These calculated values have been blurred a little, so none is exact.

The migration barrier ΔEm in all three dimensions (upper limit) that approximate DFT (r2SCAN) assigns to Cr interstitial migration in θ-aluminium oxide (net charge 0, unpaired electrons: 4) is 2.4 eV.
In approximate hybrid DFT (HSE06), the metastable E(-/2-) - E_VBM associated with the complex formed by Zr-site Ge and Zr-site Si in monoclinic zirconium oxide is about 3.09 eV.
Approximate DFT (r2SCAN) E_mig within the (0 0 1) plane for diffusion of Co-site Si via Co vacancies in hcp cobalt metal: about 0.8 eV.
Entry for the boron dopant replacing silicon at site 5 of atomic plane 3 (coordinated by 4 Si) at the interface between silicon and amorphous Ti0.50Si0.50, wide sample 6: approximate HSE06 with spin–orbit coupling electron barrier height shift = about 0.3 eV.
For Sn in place of Ga or In at the interface of In0.25Ga0.75N on GaN(0001) (2.85×10¹⁴ per cm²), we find the approximate DFT (r2SCAN) segregation energy E_seg from the In0.25Ga0.75N interior to be about -0.10 eV.
Checked the approximate PBE0 E_bind (N(O)[4+] + Zn(In)[0] -> (N(O)–Zn(In))[4+], > 0 is attractive) for N on O's site next to Zn on In's site in bixbyite In2O3 (Ia-3) and got about 2.6 eV.
The value we adopt for the approximate hybrid DFT (HSE06) migration barrier for 3D percolation of Au interstitial migration in corundum aluminium oxide (singly negative) (remark: In r2SCAN a form with the displaced host atom further from the guest, or the host further rearranged, lies up to 0.1 eV below the lowest compact form) is about 1.3 eV.
The approximate r2SCAN+rVV10 functional places the interface separation energy for B-ended HfB2 (0001) (aluminium diboride structure) covered by Ag (001) at 2.64 J/m^2.
We consider HfSiS/monolayer WSe2, for which the approximate r2SCAN+rVV10 unrelaxed separation energy per unit area is 0.1 J/m^2.
Approximate DFT (r2SCAN) | the complex formed by Ga-site Li and N-site P in wurtzite gallium(III) nitride (remark: Li_Ga–P_N can rearrange into a lower defect) | E_rel (lowest found at r = 3.73 Å, q = -2, zero at the nearest pair) | 0.3 eV
Checked the approximate r2SCAN+rVV10 with HSE06 band edges valence band offset (Zn2SnO4 relative to CdSe) for Zn2SnO4 (010) [spinel (110)] deposited on cubic CdSe (110) and got about -1.13 eV.
The table lists the approximate hybrid DFT (HSE06) E_bind (neutral pair from neutral constituents, > 0 is attractive) for the complex formed by In-site Si and a vacant In site in CuAu-type In0.5Ga0.5As (atomically ordered alloy) (remark: v_In can rearrange into a lower defect) as about 1.0 eV.
In the approximate DFT (r2SCAN) description of the complex formed by a vacant B site and interstitial H in boron nitride (F-43m, no. 216), the E(-/2-) - E_VBM is about 2.00 eV.
Estimated valence band offset (Ba3P2O8 relative to MoS2) for Ba3P2O8 (0001) deposited on hexagonal MoS2 (0001) (approximate r2SCAN+rVV10 with HSE06 band edges): about 0.13 eV.
Next is the complex formed by La-site Si and interstitial H in hexagonal lanthanum(III) oxide (P-3m1, no. 164), where approximate hybrid DFT (HSE06) puts the metastable E(2+/+) - E_VBM at about 4.50 eV.
The approximate HSE06 with spin–orbit coupling result for the valence band offset (Si0.46875Ge0.53125 relative to Si0.75Ge0.25) of Si0.46875Ge0.53125/Si0.75Ge0.25 on Si0.75Ge0.25(001) is about 0.28 eV.
